Machine-learning estimates, not calculations

Task: estimate the estimated r2SCAN+rVV10 result for Pm-3m LaZn(110) on P-62m TaN(10-11).
Answer: work of separation 2.79 J/m²

Task: estimate the estimated r2SCAN+rVV10 result for A15 W(110) covered by Co2FeSi(111).
Answer: work of separation 5.81 J/m²

Task: estimate the estimated r2SCAN+rVV10 result for BaBr2(101) covered by Cr3C(001) (remark: this method failed a lab check: work of separation).
Answer: work of separation 0.91 J/m²

Task: estimate the estimated r2SCAN+rVV10 result for ThCu2P2(10-11) covered by Rb2HgO2(101).
Answer: work of separation 1.53 J/m²

Q: What does estimated r2SCAN+rVV10 give for C2/m Hf2Te(001) on I4/m Nb5Te4(110)?
A: The work of separation is 1.42 J/m².

Task: estimate the estimated r2SCAN+rVV10 result for HoTl(110) covered by cubic TaN(100).
Answer: work of separation 2.12 J/m²

Task: estimate the estimated r2SCAN+rVV10 result for Ba3SiO5(112) covered by Ra(110) (remark: this method failed a lab check: work of separation).
Answer: work of separation 0.58 J/m²

Task: estimate the estimated r2SCAN+rVV10 result for NiF2(110) covered by Ag2F(01-11) (remark: this method failed a lab check: work of separation).
Answer: work of separation 1.37 J/m²

Q: What does estimated r2SCAN+rVV10 give for NbIr(110) covered by Yb(111)?
A: The work of separation is 2.74 J/m².

Q: What does estimated r2SCAN+rVV10 give for F-43m TiNiSn(100) on P4/nmm BaHCl(101)?
A: The work of separation is 1.33 J/m².

Q: What does estimated r2SCAN+rVV10 give for Pnma Sr3SiO(001) on F-43m CdS(110)?
A: The work of separation is 1.56 J/m².

Q: What does estimated r2SCAN+rVV10 give for YAg(110) covered by Nb3Au(110)?
A: The work of separation is 3.2 J/m².

Task: estimate the estimated r2SCAN+rVV10 result for Ce(001) deposited on ε-TaN-structured TaN(11−20) (remark: this method has passed no lab check, and failed one on pairs that react).
Answer: work of separation 3.03 J/m²

Q: What does estimated r2SCAN+rVV10 give for KSmS2(0001) covered by CaMoO4(112)?
A: The work of separation is 0.33 J/m².

Q: What does estimated r2SCAN+rVV10 give for Ti3SiC2(0001) covered by ScGe2(010)?
A: The work of separation is 4.74 J/m².

Task: estimate the estimated r2SCAN+rVV10 result for P63/mmc Pr(0001) on P63/mmc Cr2AlC(0001).
Answer: work of separation 3.28 J/m²

Task: estimate the estimated r2SCAN+rVV10 result for YPt2(110) covered by Co2FeSi(110).
Answer: work of separation 3.48 J/m²

Task: estimate the estimated r2SCAN+rVV10 result for MnTe(10-12) covered by Ge(100).
Answer: work of separation 1.11 J/m²

Task: estimate the estimated r2SCAN+rVV10 result for NaO(10-10) covered by YNi2(110) (remark: this method failed a lab check: work of separation).
Answer: work of separation 2.91 J/m²

Q: What does estimated r2SCAN+rVV10 give for Ni(111) on MoB(110) (α-MoB structure) (remark: this method has passed no lab check, and failed one on pairs that react)?
A: The work of separation is 4.25 J/m².

Q: What does estimated r2SCAN+rVV10 give for TaRu(110) covered by Ti3InN(100)?
A: The work of separation is 4.62 J/m².

Q: What does estimated r2SCAN+rVV10 give for ZnAl2O4(100) covered by orthorhombic SrZrO3(101)?
A: The work of separation is 2.38 J/m².

Task: estimate the estimated r2SCAN+rVV10 result for SrSnO3(101) covered by Cu2ZnSnSe4(001).
Answer: work of separation 1.62 J/m²

Task: estimate the estimated r2SCAN+rVV10 result for Pnma IrGe(011) on Fm-3m InTe(100).
Answer: work of separation 1.22 J/m²

Q: What does estimated r2SCAN+rVV10 give for P4/nmm TaMoN(001) on Fm-3m KCl(110) (remark: this method failed a lab check: work of separation)?
A: The work of separation is 0.54 J/m².

Task: estimate the estimated r2SCAN+rVV10 result for InPO4(011) covered by SrMoO4(001).
Answer: work of separation 1.17 J/m²

Q: What does estimated r2SCAN+rVV10 give for P63/mmc MnAs(10-10) on P6/mmm TaB2(10-11)?
A: The work of separation is 1.61 J/m².

Task: estimate the estimated r2SCAN+rVV10 result for SrHg(111) covered by Sn(110).
Answer: work of separation 1.65 J/m²

Q: What does estimated r2SCAN+rVV10 give for CoSi2(110) covered by HfW2(111)?
A: The work of separation is 4.78 J/m².

Task: estimate the estimated r2SCAN+rVV10 result for Pt(111) deposited on MoSi-terminated Mo3Si(001) (remark: this method has passed no lab check, and failed one on pairs that react).
Answer: work of separation 4.85 J/m²

Q: What does estimated r2SCAN+rVV10 give for Y2SiO5(20-1) covered by K(110) (remark: this method failed a lab check: work of separation)?
A: The work of separation is 0.54 J/m².

Task: estimate the estimated r2SCAN+rVV10 result for AlInN2(100) [wurtzite (11-20)] covered by NiS(02-21) (remark: this method failed a lab check: work of separation).
Answer: work of separation 1.28 J/m²